Machine-learning estimates, not calculations

Compound; Functional; Remark; Interfacial work of separation [J/m^2]
tetragonal Ta4N5(100) on tetragonal Ca4Sb2O(001); estimated r²SCAN+rVV10; this method failed a lab check: work of separation; 1.1
rhombohedral Pt2Te3(0001) on trigonal SrMg2Sb2(0001); estimated r²SCAN+rVV10; this method failed a lab check: work of separation; 0.45
B2 TbMg(110) on cubic LaNi2(100); estimated r²SCAN+rVV10; -; 2.25
orthorhombic Nb5B6(010) on α-SrBr2(001); estimated r²SCAN+rVV10; this method failed a lab check: work of separation; 0.86
orthorhombic IrGe(001) on ferroelectric orthorhombic ZrO2(100); estimated r²SCAN+rVV10; this method failed a lab check: work of separation; 1.09
tetragonal Nb5Si3(100) on tetragonal Fe2B(101); estimated r²SCAN+rVV10; -; 4.18
half-Heusler VFeSb(110) on cubic CaSe(100); estimated r²SCAN+rVV10; -; 0.87
rock-salt ThP(100) on hexagonal ZrNi3(10-10); estimated r²SCAN+rVV10; -; 3.12